Compound & Theory & Remark & Mass density ρm [g/cc] \\
\hline
Al0.63Si0.27Zn0.1O1.585 glass & ML-r2SCAN+rVV10 & a learned potential made the glass & 3.08 \\
amorphous Ga67La33 oxide & ML-r2SCAN+rVV10 & a learned potential made the glass & 5.56 \\
Ga0.41Ge0.21Te0.38 glass & ML-r2SCAN+rVV10 & a learned potential made the glass & 5.40 \\
Sc0.26P0.15Te0.59 glass & ML-r2SCAN+rVV10 & a learned potential made the glass & 4.80 \\
silicon aluminum oxynitride glass (Al/(Si+Al) = 0.35, N/(N+O) = 0.1) & ML-r2SCAN+rVV10 & a learned potential made the glass & 2.55 \\
Fe0.83Nb0.08B0.09 glass & ML-r2SCAN & a learned potential made the glass & 7.65 \\
Sb0.69S0.31 glass & ML-r2SCAN+rVV10 & a learned potential made the glass & 5.24 \\
amorphous Ge48Ag26S19Se7 & ML-r2SCAN+rVV10 & a learned potential made the glass & 5.80 \\
La0.56Zr0.44O1.72 glass & ML-r2SCAN+rVV10 & a learned potential made the glass & 5.92 \\
Fe0.72Co0.12P0.16 glass & ML-r2SCAN & a learned potential made the glass & 7.37 \\
Ti0.48Ta0.21B0.31 glass & ML-r2SCAN & a learned potential made the glass & 7.71 \\
amorphous Zn72Na16In12 oxide & ML-r2SCAN+rVV10 & a learned potential made the glass & 5.33 \\
Sn0.34Sb0.03S0.63 glass & ML-r2SCAN+rVV10 & a learned potential made the glass & 4.10 \\
Fe0.37Co0.34B0.29 glass & ML-r2SCAN & a learned potential made the glass & 7.62 \\
Bi0.43Ga0.21Se0.36 glass & ML-r2SCAN+rVV10 & a learned potential made the glass & 6.45 \\
La0.58Mg0.42O1.29 glass & ML-r2SCAN+rVV10 & a learned potential made the glass & 5.33 \\
Ge0.69Sn0.31O2 glass & ML-r2SCAN+rVV10 & a learned potential made the glass & 4.63 \\
Ba0.44Sr0.39B0.17O1.085 glass & ML-r2SCAN+rVV10 & a learned potential made the glass & 4.87 \\
amorphous Ti71Bi14Ta15 oxide & ML-r2SCAN+rVV10 & a learned potential made the glass & 5.52 \\
Al0.45La0.12Si0.43 glass & ML-r2SCAN & a learned potential made the glass & 3.99 \\
Zn0.81W0.1Si0.09O1.29 glass & ML-r2SCAN+rVV10 & a learned potential made the glass & 5.57 \\
amorphous Sn70Ge17Zn9Al4 oxide & ML-r2SCAN+rVV10 & a learned potential made the glass & 6.08 \\
Hf0.57S0.43 glass & ML-r2SCAN+rVV10 & a learned potential made the glass & 10.85 \\
amorphous Fe72Zr16Ti5Cr7 & ML-r2SCAN & a learned potential made the glass & 7.24 \\
Ge0.5Sb0.17S0.33 glass & ML-r2SCAN+rVV10 & a learned potential made the glass & 4.49 \\
hafnium oxynitride glass (N/(N+O) = 0.12) & ML-r2SCAN+rVV10 & a learned potential made the glass & 9.71 \\
Mg0.42In0.32Nb0.26O1.55 glass & ML-r2SCAN+rVV10 & a learned potential made the glass & 5.06 \\
Ga0.38In0.34Zr0.2Si0.08O1.64 glass & ML-r2SCAN+rVV10 & a learned potential made the glass & 5.59 \\
amorphous Ti49Bi38La13 oxide & ML-r2SCAN+rVV10 & a learned potential made the glass & 6.43 \\
Zr0.47Ti0.29Si0.13Y0.11O1.945 glass & ML-r2SCAN+rVV10 & a learned potential made the glass & 4.64 \\
Ge0.06Se0.88S0.06 glass & ML-r2SCAN+rVV10 & a learned potential made the glass & 4.06 \\
amorphous Co20As43Sb21Te16 & ML-r2SCAN+rVV10 & a learned potential made the glass & 5.96 \\